{"compound": "CaCdSn2As4(114) slab", "space_group": "I-4, No. 82", "method": "ML-r2SCAN+rVV10", "specific surface energy [J m-2]": 0.6}
{"compound": "glassy lanthanum bismuth oxide (Bi/(La+Bi) = 0.44)", "method": "ML-r2SCAN+rVV10", "remark": "a learned potential made the glass", "energy of formation [eV/atom]": -2.6}
{"compound": "AlxGa1−xAs (x = 0.3125)/InxAl1−xAs (x = 0.3125) heterojunction grown on GaAs(110)", "method": "ML-HSE06 + spin-orbit coupling", "remark": "this method failed a lab check", "conduction-band edge of In0.3125Al0.6875As above that of Al0.3125Ga0.6875As [eV]": -0.2}
{"compound": "V2Mo13(100) slab", "space_group": "P-1, No. 2", "method": "ML-r2SCAN", "specific surface energy [J m-2]": 3.2}